A fitted model's guesses for possibly hypothetical materials (not simulated directly)

Formula; Space group; Case; Theory; Remark; Transition level above valence band (0/-1) [eV]
Ca2 I2 O4 Pb1 Si1; P-1; antisite lead on the calcium sublattice (Pb_Ca); ML-DD-RSH-CAM; further charges may be stable; 4.40
As1 Au1 Ge1; C2; magnesium substitutional on arsenic (Mg_As); ML-hybrid DFT (HSE06); further charges may be stable; 0.00
As1 Cd1 Sb1 Zn1; P212121; scandium substitutional on zinc (Sc_Zn); ML-r²SCAN with HSE06 band edges; further charges may be stable; 0.62
Al1 Au3 S2; Pnma; gold interstitial (Au_i); ML-r²SCAN with HSE06 band edges; further charges may be stable; 1.31